Machine-learning estimates, not calculations

Within surrogate HSE06, substitutional Al on the Cu sublattice next to Fe at a Cu site in Cu2O (space group Pn-3m) (remark: shallow levels aren't counted) is found to have a ε(+2/+1) measured down from the conduction band edge of 1.31 eV.

P on Hf's site next to Ta on Hf's site in monoclinic HfO2 was studied in estimated HSE06 (remark: shallow levels aren't counted), where its -2/-3 charge-state transition energy above the VBM equals 5.12 eV.